Machine-learning estimates, not calculations

We ran ML-estimated HSE06 on a nearest-neighbor pair of substitutional Y on the Al sublattice and Ga replacing an O atom in α-Al2O3 (remark: shallow levels aren't counted) and found that its ε(+3/+1) referenced to the valence band edge is 2.9 eV.
We ran ML-estimated HSE06 on substitutional Hf on the Al site directly beside the As-on-N substitution in wurtzite AlN (remark: shallow levels aren't counted) and found that its +4/+3 ionization level above the VBM is 0.14 eV.
When a single C atom replacing O next to the O monovacancy in HfSiO4 (space group I41/amd) is calculated with ML-predicted HSE06 (remark: shallow levels aren't counted), the transition level above valence band (0/-2) is 4.49 eV.
We ran ML-HSE06 on a nearest-neighbor pair of an extra, interstitial N atom and a missing Hf atom in monoclinic HfO2 (remark: shallow levels aren't counted) and found that its transition level above valence band (-3/-5) is 4.25 eV.
When Ge occupying one Zr site next to an interstitial C atom in monoclinic ZrO2 (space group P21/c) is calculated with ML-predicted HSE06 (remark: shallow levels aren't counted), the thermodynamic charge transition level (+4/+2) from the valence band is 2.43 eV.
When the N-on-Si substitution adjacent to a single Ag atom replacing Si in diamond cubic Si (space group Fd-3m) is calculated with surrogate HSE06 (remark: shallow levels aren't counted), the transition level above valence band (0/-1) is 0.68 eV.
We ran surrogate HSE06 on C on La's site next to Sc on La's site in A-type La2O3 (remark: shallow levels aren't counted) and found that its ε(-3/-5) above the valence band maximum is 4.38 eV.
When S substituting for O immediately neighbouring one P atom in place of a host In atom in bixbyite In2O3 (space group Ia-3) is calculated with ML-predicted HSE06 (remark: shallow levels aren't counted), the +4/+2 level relative to the VBM is 1.18 eV.
We ran surrogate HSE06 on the first-neighbour pair formed by the N_i defect and a single I atom replacing S in bulk 2H-MoS2 (remark: shallow levels aren't counted) and found that its +2/+1 level, VBM-referenced is 0.17 eV.
When Si occupying one Zn site and Mo on the Zn sublattice on neighbouring sites in wurtzite ZnO (space group P63mc) is calculated with ML-predicted HSE06 (remark: shallow levels aren't counted), the ε(+4/+3) above the valence band maximum is 0.98 eV.
We ran ML-estimated HSE06 on the Se_Ge substitutional defect as a nearest neighbour of one Li atom in an interstitial position in diamond-cubic Ge (space group Fd-3m) (remark: shallow levels aren't counted) and found that its +3/+1 ionization level above the VBM is 0.39 eV.
We ran surrogate HSE06 on a complex of N replacing an O atom and a Nb atom occupying a Si site in α-quartz SiO2 (remark: shallow levels aren't counted) and found that its transition level above valence band (0/-1) is 6.44 eV.
When F at an interstitial site immediately neighbouring an extra C atom between lattice sites in β-Ga2O3 is calculated with ML-predicted HSE06 (remark: shallow levels aren't counted), the ε(+2/+1) referenced to the valence band edge is 0.49 eV.
When the nearest-neighbour configuration of S at a site normally held by Si and S occupying one C site in 3C-SiC (space group F-43m) is calculated with estimated HSE06 (remark: shallow levels aren't counted), the ε(+1/0) referenced to the valence band edge is 2.19 eV.
We ran ML-estimated HSE06 on B on Mg's site next to Be on Mg's site in rock-salt MgO (remark: shallow levels aren't counted) and found that its 0/-1 level relative to the VBM is 5.67 eV.
We ran ML-estimated HSE06 on P on N's site next to interstitial H in cubic BN (remark: shallow levels aren't counted) and found that its energy of the +1/-1 transition above the valence band top is 4.08 eV.
When the Mn_W-Mo_W pair in 2H-WSe2 is calculated with surrogate HSE06 (remark: shallow levels aren't counted), the ε(0/-1) referenced to the valence band edge is 1.04 eV.
When an extra, interstitial carbon atom paired with a fluorine interstitial in ZnTe (space group F-43m) is calculated with estimated HSE06 (remark: shallow levels aren't counted), the +1/-1 level, VBM-referenced is 0.73 eV.
We ran ML-estimated HSE06 on substitutional Nb on the Ga site as a nearest neighbour of the As vacancy in cubic GaAs (remark: shallow levels aren't counted) and found that its thermodynamic 0/-1 level above the valence band is 0.86 eV.
We ran ML-HSE06 on a complex of a Hf_Si substitution and a La_Si substitution in β-Si3N4 (remark: shallow levels aren't counted) and found that its thermodynamic +1/0 level above the valence band is 0.66 eV.
When the Sb_Sn-Si_Sn pair in rutile SnO2 (space group P42/mnm) is calculated with ML-HSE06 (remark: shallow levels aren't counted), the ε(+2/+1) − E_V is 0.16 eV.